Compound & Symmetry & Method & Interband ε2 (2 eV) \\
\hline
Lu$_2$Nb$_4$Ge$_5$PtC$_2$ & P$\bar{6}$m2 & ML-r2SCAN & 20 \\
Cr$_2$Si & P$\bar{6}$2m & ML-r2SCAN & 21 \\
Hf$_3$Zr$_3$TiN$_8$ & R$\bar{3}$m & ML-r2SCAN & 1.5 \\
Cu$_5$PdGa$_4$ & P4/mmm & ML-r2SCAN & 15 \\